Mo2Tc2O13 (Cmc2_1), neutral missing oxygen atom (v_{O}), O-rich conditions
functional: ML-r2SCAN+U
formation energy E_f: 1.34 eV

monolayer PbI2 on TiN(100)
functional: ML-r2SCAN+rVV10 with HSE06 band edges
remark: this method failed a lab check
n-type SBH: -0.59 eV

Rb2CeNi3S6 (Fmmm)
functional: ML-r2SCAN
effective hole mass: 3.9 m₀

K4Pa2Tl5Cl17 (C2/m)
functional: ML-r2SCAN+rVV10
effective hole mass: 37 m₀

CdH6I2 (C2/m)
functional: ML-r2SCAN+rVV10
formation energy per atom: -0.18 eV per atom

a-Si0.79Ca0.15Al0.06O1.82
functional: ML-r2SCAN+rVV10
remark: a learned potential made the glass
E_form: -3.05 eV per atom

RbDyO2 (R-3m), chlorine dopant on an oxygen site (Cl_{O})
functional: ML-HSE06
remark: further charges may be stable; 4f levels left out
acceptor ionization energy (0/-): 5.23 eV

TmNbZn3Si4Mo (P3m1), (01-11) face
functional: ML-r2SCAN
surface energy σ: 1.40 J/m^2

Zn2TiPbO6 (Pmma), at 300 K
functional: ML-r2SCAN
κL (isotopically pure): 3.5 W/(m·K)

Mg4MnAl8Sn3As16 (I-4m2)
functional: ML-r2SCAN+rVV10
bulk modulus B: 65 GPa

PbMn2Cl6 (P-31m)
functional: ML-r2SCAN+U+rVV10
formation energy per atom: -1.55 eV per atom

NiMnO3 (Pnma)
functional: ML-r2SCAN+U
formation energy per atom: -1.57 eV per atom

Li2Sb3Te8P (P-1), neutral missing tellurium atom (v_{Te}), Te-rich conditions
functional: ML-r2SCAN+rVV10
formation energy E_f: 0.52 eV

RhTe/Si(110) stack
functional: ML-r2SCAN
interface energy: -0.58 J/m^2

PdReN2 (P-6m2)
functional: ML-r2SCAN
predicted band gap: 0.00 eV

NdThO3F (R-3m)
functional: ML-r2SCAN
clamped-ion permittivity ε∞ computed with the r2SCAN functional: 3.92